Estimates, from a fitted model

Columns: ML-estimated formation enthalpy [eV/atom]; ML-estimated Debye characteristic temperature [K]; ML-estimated compression modulus [gigapascals]; ML-estimated total thermal conductivity [W/(cm K)]; ML-estimated volume per atom [Å³]
K2HBr3Cl8: -0.72, 140, 9.3, 0.0056, 28
Ag8SnPtS8: -0.24, 172, 54, 0.0031, 20
ScSeCl: -2.13, 248, 29.7, 0.047, 25
Al(BO2)3: -2.89, 842, 115, 0.10, 8.9
NiPt3 (Fm-3m, #225): -0.05, 282, 257, 0.62, 14.1
PbH2I2O7 (C2/c, #15): -0.68, 208, 34.8, 0.0077, 13.9
LiCaAs: -1.16, 386, 46.2, 0.042, 21
BeAl4P2O12: -3.15, 769, 150, 0.056, 10.8
LaNd3Se2O6: -3.06, 322, 95, 0.018, 17.3
TiW5: -0.07, 361, 275, 0.80, 15.9
Ni2ZrH2O5 (Imm2, #44): -1.92, 540, 127, 0.040, 9.3
ZnBiS2Cl: -0.80, 212, 42.1, 0.009, 23
TiNi2: -0.37, 440, 184, 0.15, 12.4
Rb2Ba6ZnCu3O11: -2.13, 292, 70, 0.012, 18.1
LiIO2F2: -1.52, 256, 26.4, 0.009, 13.7
CoF (P4/mmm): -1.58, 379, 107, 0.13, 11.4
LaGa4.102B1.758: -0.41, 378, 101, 0.26, 16.5
Rb2SeO3 (P21/c, #14): -1.66, 202, 22.5, 0.010, 21
cobalt oxyfluoride: -1.60, 428, 83, 0.10, 10.5
HfAl1.74Zn1.26: -0.45, 398, 108, 0.44, 16.6
Hf2Ir: -0.78, 185, 153, 0.13, 19.4
Sr6InN5: -0.73, 302, 65, 0.020, 21
SrCa2SnO5: -2.90, 453, 111, 0.022, 14.1
NiTeF8: -2.03, 263, 22.5, 0.021, 13.6